Output of a DFT surrogate (not simulated directly)

Calculations on Ta6AlGe [Pm-3] with ML-r2SCAN meta-GGA yield a R at λ = 633 nm of 57 %.
With ML-r2SCAN meta-GGA, we obtain for LaMgZrIr2 [I-4m2] a R at λ = 633 nm of 51 %.
With ML-r2SCAN meta-GGA, we obtain for LiCa2Ag2Ga7 [P63/mmc] a R at λ = 633 nm of 63 %.
With ML-r2SCAN meta-GGA, we obtain for Sc3Mg2Ag [P4/mmm] a R at λ = 633 nm of 56 %.
With ML-r2SCAN meta-GGA, we obtain for YCuAs2 [I4/mmm] a R at λ = 633 nm of 48 %.
With ML-r2SCAN meta-GGA, we obtain for Sr2Pt3ZrAl4 [Pm] a R at λ = 633 nm of 58 %.
Calculations on Hf5MnRu4 [P-43m] with ML-r2SCAN meta-GGA yield a R at λ = 633 nm of 52 %.
With ML-r2SCAN meta-GGA, we obtain for Ir3PdSi2 [P-4m2] a R at λ = 633 nm of 61 %.
With ML-r2SCAN meta-GGA, we obtain for Ba2Al3Zn3Fe10Bi2 [Fmm2] a R at λ = 633 nm of 53 %.
Calculations on Ba3Al3In8 [Immm] with ML-r2SCAN meta-GGA yield a R at λ = 633 nm of 63 %.
Calculations on Ba4Mg2Al21Si3 [P4mm] with ML-r2SCAN meta-GGA yield a R at λ = 633 nm of 66 %.
With ML-r2SCAN meta-GGA, we obtain for Y2UCu [Cmcm] a R at λ = 633 nm of 58 %.
With ML-r2SCAN meta-GGA, we obtain for Sr3Pu4Mg8Zn [Pbca] a R at λ = 633 nm of 59 %.
With ML-r2SCAN meta-GGA, we obtain for ScMgIn [P-62m] a R at λ = 633 nm of 61 %.
With ML-r2SCAN meta-GGA, we obtain for TaTiWMo3 [P2_1/m] a R at λ = 633 nm of 59 %.
With ML-r2SCAN meta-GGA, we obtain for TiPt4 [I4/m] a R at λ = 633 nm of 62 %.
Calculations on La6GeP2Se3 [C2/m] with ML-r2SCAN+rVV10 yield a R at λ = 633 nm of 24 %.
With ML-r2SCAN meta-GGA, we obtain for ScMgPt2 [I4/mmm] a R at λ = 633 nm of 67 %.
With ML-r2SCAN meta-GGA, we obtain for Ca2Ir4InSi3 [P-4m2] a R at λ = 633 nm of 57 %.
Calculations on GaBa5Au6 [P2/m] with ML-r2SCAN meta-GGA yield a R at λ = 633 nm of 54 %.
With ML-r2SCAN meta-GGA, we obtain for Hf2Pb2B [R-3m] a R at λ = 633 nm of 55 %.
With ML-r2SCAN meta-GGA, we obtain for Dy3Ga2FeNi7Sn [F-43m] a R at λ = 633 nm of 56 %.
Calculations on Mg4AuGa [P4/mmm] with ML-r2SCAN+rVV10 yield a R at λ = 633 nm of 74 %.
With ML-r2SCAN meta-GGA, we obtain for LaScCo [P4/nmm] a R at λ = 633 nm of 53 %.
With ML-r2SCAN meta-GGA, we obtain for La2Eu4IrPd8Ru4 [C2/m] a R at λ = 633 nm of 56 %.
With ML-r2SCAN meta-GGA, we obtain for Y4Ga6Si2IrRu4Rh3 [I-4m2] a R at λ = 633 nm of 50 %.
Calculations on In3Co9Sn5 [I-4m2] with ML-r2SCAN meta-GGA yield a R at λ = 633 nm of 52 %.
Calculations on Ag12Mn3In [P4/mmm] with ML-r2SCAN meta-GGA yield a R at λ = 633 nm of 79 %.
Calculations on Ni2Ag10Sn3Ge5 [Cmmm] with ML-r2SCAN meta-GGA yield a R at λ = 633 nm of 69 %.
With ML-r2SCAN meta-GGA, we obtain for ZrSc2AgN [P4/mmm] a R at λ = 633 nm of 46 %.
With ML-r2SCAN meta-GGA, we obtain for MgSi12As8Pt9W [I4/mmm] a R at λ = 633 nm of 46 %.
Calculations on Ba3Rh4Zn4 [I-43m] with ML-r2SCAN meta-GGA yield a R at λ = 633 nm of 60 %.